Estimated by a model fitted to DFT

Formula & Functional & Ideal work of separation [J/m^2] \\
\hline
Fm-3m Co2FeSi(111) on Ccce AuSn4(001) & ML-estimated r²SCAN+rVV10 & 2.83 \\
P63/mmc VP(10-10) on Cmcm TaB(001) & ML-estimated r²SCAN+rVV10 & 3.12 \\